Surrogate-model predictions

formula; space group; case; theory; remark; result
bixbyite Y₂O₃; Ia-3, #206; vanadium hopping between interstitial positions, q=+3; ML-predicted r²SCAN; -; migration barrier 1.96 eV
diamond-cubic Ge; Fd-3m, #227; Se–vacancy pair moving on the Ge sublattice, q=-2; estimated HSE06; -; migration barrier 1.3 eV
diamond cubic Si; -; Pt-Mn pair (Pt(Si)–Mnᵢ); ML-predicted HSE06; shallow levels aren't counted; transition level below conduction band (+2/+1) 1.1 eV
4H-SiC; P6₃mc, #186; Mo–vacancy pair moving on the Si sublattice, q=-2; estimated r²SCAN; -; migration barrier 3.93 eV
HfO₂; Pca2₁, #29; Si-Hf pair (Si(Hf)–Hfᵢ); ML-predicted HSE06; shallow levels aren't counted; transition level above valence band (+2/0) 4.48 eV
monoclinic ZrO₂; P2₁/c, #14; Sr-Be pair (Sr(Zr)–Beᵢ); ML-HSE06; -; binding energy (positive if they attract) (Sr_Zr(-2) + Be_i(+2) → Sr_Zr–Be_i(0)) 1.16 eV
theta-Al₂O₃; -; Se-H pair (Se(O)–Hᵢ); ML-predicted HSE06; -; binding energy (positive if they attract) (Se_O(0) + H_i(-1) → Se_O–H_i(-1)) 0.2 eV
low quartz (SiO₂); -; Be-F pair (Be(Si)–Fᵢ); ML-predicted HSE06; shallow levels aren't counted; transition level above valence band (0/-1) 1.62 eV
BN; F-43m; Sb on B's site next to interstitial Cl; estimated HSE06; -; binding energy (positive if they attract) (Sb_B(0) + Cl_i(-1) → Sb_B–Cl_i(-1)) 1.46 eV
wurtzite AlN; P63mc; As on N's site next to Y on Al's site; estimated HSE06; shallow levels aren't counted; transition level above valence band (+2/+1) 1.02 eV
wurtzite GaN; P6₃mc, #186; H hopping between interstitial positions, q=-1; surrogate r²SCAN; -; migration barrier 1.68 eV
β-Ga₂O₃; C2/m, #12; B-Si pair (B(Ga)–Si(Ga)); estimated HSE06; -; binding energy (positive if they attract) (B_Ga(0) + Si_Ga(+1) → B_Ga–Si_Ga(+1)) 0.07 eV